Crystal  Space group  Functional  E_form (SOC) [eV per atom]
TaCr5  C2/m, no. 12  ML-r²SCAN  0.11